# Approximate values from a learned model for materials that may not exist (not first-principles results)

ML-r2SCAN on a learned potential's paths predicts that Sr migration by the vacancy mechanism in Sr2Ta2TeO10 [Pbca] (charge: 2, path: the easiest) has a migration energy ΔEm of 1.74 eV. ML-r2SCAN on a learned potential's paths gives migration of the N interstitial in Nb2N3 [Cmcm] (path: the easiest) a migration energy ΔEm of 1.28 eV. ML-HSE06 on a learned potential's paths predicts that Mg diffusion via vacancies in magnesium fluoride (MgF2) [I4_1/amd] (ion charge: 2, path: the easiest) has a migration energy ΔEm of 0.73 eV. ML-r2SCAN on a learned potential's paths gives migration of the Zn interstitial in BeZn4S5 [I-4m2] (ion charge: 2, path: the easiest) a migration energy ΔEm of 0.58 eV. ML-r2SCAN on a learned potential's paths gives Cd migration by the vacancy mechanism in Cd8SSe7 [F-43m] (charge: 2, path: the easiest) a migration energy ΔEm of 0.91 eV. ML-r2SCAN on a learned potential's paths predicts that migration of the La interstitial in LaMnGa4 [Cmcm] (path: the easiest) has a migration energy ΔEm of 0.85 eV. ML-r2SCAN on a learned potential's paths gives O migration by the interstitial mechanism in SnSb32O47 [P1] (path: the easiest) a migration energy ΔEm of 0.99 eV. ML-r2SCAN on a learned potential's paths gives migration of the Cs interstitial in CsCuP2S6 [I4/mcm] (ion charge: 2, path: the easiest) a migration energy ΔEm of 0.34 eV. ML-r2SCAN on a learned potential's paths predicts that Pb diffusion via vacancies in CaPb2TeO6 [P-3] (ion charge: 2, path: the easiest) has a migration energy ΔEm of 1.71 eV. ML-HSE06 on a learned potential's paths gives migration of the Ag interstitial in silver thioarsenate (Ag3AsS4) [P-43n] (ion charge: 1, path: the easiest) a migration energy ΔEm of 0.15 eV. ML-HSE06 on a learned potential's paths gives S diffusion via vacancies in aluminum monosulfide (AlS) [Pnnm] (ion charge: -2, path: the easiest) a migration energy ΔEm of 1.19 eV. ML-r2SCAN+rVV10 on a learned potential's paths gives Ag migration by the interstitial mechanism in Ag2MgSiS4 [I-42m] (charge: 1, path: the easiest) a migration energy ΔEm of 0.10 eV.